Estimated by a model fitted to DFT

Compound, Space group, System, Functional, Remark, Result
zincite (ZnO), -, one H atom in an interstitial position immediately neighbouring one Si atom in place of a host O atom, ML-estimated HSE06, shallow levels aren't counted, thermodynamic +3/+1 level above the valence band 0.5 eV
"crystalline InGaZnO4, with Ga and Zn ordered in rows", -, Re on Ga's site next to W on Zn's site, surrogate HSE06, shallow levels aren't counted, ε(+3/+2) − E_V 2.09 eV
zinc-blende GaAs, -, Mg substituting for Ga directly beside Ga substituting for As, ML-HSE06, shallow levels aren't counted, transition level for -1/-2 relative to the VBM 1.11 eV
o-HfO2, Pca21, N at a site normally held by O and an interstitial Mn atom side by side, ML-predicted HSE06, shallow levels aren't counted, (0/-1) level measured from the valence band maximum 4.21 eV
θ-Al2O3, -, substitutional Ca on the Al site and C at a site normally held by O on neighbouring sites, ML-estimated HSE06, shallow levels aren't counted, E(+5/+4) − E_VBM 0.42 eV
wurtzite AlN, -, zirconium on the aluminum site neighboring vanadium at an interstitial site, ML-estimated HSE, shallow levels aren't counted, (+/0) donor level above the valence band 4.16 eV
monoclinic ZrO2, P21/c, complex of a F_i interstitial and an O_i interstitial, estimated HSE06, shallow levels aren't counted, transition level for -1/-3 relative to the VBM 2.6 eV
zinc-blende GaP, F-43m, "S on P's site next to interstitial vanadium (V, which isn't a vacancy)", ML-HSE06, shallow levels aren't counted, (1+/0) donor level above the valence band 1.96 eV
bulk 2H-WSe2, -, Zr at a site normally held by W paired with the Sc_W substitutional defect at nearest-neighbour distance, estimated HSE06, shallow levels aren't counted, E(0/-1) − E_VBM 0.15 eV
Si2N2O, Cmc21, S on the O site paired with a Cr interstitial, estimated HSE06, shallow levels aren't counted, +1/0 ionization level above the VBM 3.43 eV
alpha-GaN, -, nearest-neighbor pair of Ga in place of one N atom and Cl on the N site, estimated HSE06, shallow levels aren't counted, +1/0 ionization level above the VBM 2.16 eV
α-quartz SiO2, -, interstitial C atom immediately neighbouring one Be atom in an interstitial position, surrogate HSE06, shallow levels aren't counted, +3/+2 thermodynamic level (from VBM) 0.96 eV
CuAu-I ordered InGaAs2, P-4m2, "Na on Ga's site next to a vacancy of As, an ordered alloy", surrogate HSE06, shallow levels aren't counted, position of the +1/-1 level above the VBM 0.13 eV
CaF2, Fm-3m, C on Ca's site next to Zn on Ca's site, surrogate HSE06, shallow levels aren't counted, ε(+3/+2) above the valence band maximum 0.79 eV
beta-Ga2O3, C2/m, Ba_Ga-F_O pair, ML-HSE06, shallow levels aren't counted, (+1/0) level measured from the valence band maximum 0.91 eV
zinc-blende InP, F-43m, C_i-C_i pair, ML-HSE06, shallow levels aren't counted, transition level above valence band (+2/+1) 0.25 eV
bixbyite In2O3, -, one C atom in place of a host O atom directly beside the Be interstitial, surrogate HSE06, shallow levels aren't counted, E(+4/+2) − E_VBM 1.88 eV
ZnTe, F-43m, interstitial F beside a F_i interstitial, ML-estimated HSE06, shallow levels aren't counted, ε(0/-2) referenced to the valence band edge 0.68 eV
zinc-blende ZnS, F-43m, Nb on Zn's site next to Sr on Zn's site, ML-HSE06, shallow levels aren't counted, (0/-1) level measured from the valence band maximum 3.06 eV
diamond-cubic Ge, -, Au on Ge's site next to Nb on Ge's site, estimated HSE06, shallow levels aren't counted, "0/-1 level, VBM-referenced 0.45 eV"
"Hf0.5Zr0.5O2 in hafnia's polar orthorhombic form, with Hf and Zr in alternate (001) planes", -, S occupying one O site with substitutional In on the Hf site as its nearest neighbour, ML-HSE06, shallow levels aren't counted, ε(+3/+1) − E_V 1.8 eV
C, Fd-3m, substitutional Sb on the C sublattice paired with a Co interstitial, estimated HSE06, shallow levels aren't counted, E(+2/+1) − E_VBM 2.49 eV
tetragonal SrTiO3, I4/mcm, Zn on the Sr sublattice as a nearest neighbour of Al on the Sr sublattice, ML-predicted HSE06, shallow levels aren't counted, +1/-1 ionization level above the VBM 3.28 eV
α-SnO, P4/nmm, P_Sn substitution beside Ba in place of one Sn atom, ML-predicted HSE06, shallow levels aren't counted, transition level above valence band (+1/-1) 0.48 eV
hexagonal BN, -, Li interstitial beside a K interstitial, ML-estimated HSE06, shallow levels aren't counted, transition level above valence band (+2/0) 3.45 eV
ceria (CeO2), Fm-3m, Al on Ce's site next to Ta on Ce's site, ML-HSE06, shallow levels aren't counted, +1/0 level relative to the VBM 0.83 eV
c-Si, -, N interstitial and the Si interstitial side by side, ML-HSE06, shallow levels aren't counted, thermodynamic +1/-1 level above the valence band 1.09 eV
2H-WS2, -, 1NN complex of F substituting for S with substitutional Sr on the W site, surrogate HSE06, shallow levels aren't counted, thermodynamic charge transition level (+1/0) from the valence band 0.04 eV
beta-Si3N4, P63/m, Mg on Si's site next to interstitial K, ML-HSE06, shallow levels aren't counted, 0/-1 charge-state transition energy above the VBM 0.91 eV
4H-SiC, P63mc, single Li interstitial adjacent to a single Sc atom replacing C, ML-estimated HSE06, shallow levels aren't counted, "+3/+2 level, VBM-referenced 0.07 eV"
"hafnon, HfSiO4", -, C_Hf-Si_Hf complex, surrogate HSE06, shallow levels aren't counted, ε(0/-2) referenced to the valence band edge 4.6 eV
quartz-type GeO2, -, complex of C at an O site and S substituting for O, ML-HSE06, shallow levels aren't counted, 0/-2 charge-state transition energy above the VBM 4.5 eV